Approximate values from a learned model for possibly hypothetical materials.

At the ML-r2SCAN+rVV10 with HSE06 band edges level, Th3P4-type Th3Sb4(110) with a NaTl-type LiGa(110) overlayer (remark: this method failed a lab check) shows an electron barrier of -0.24 eV.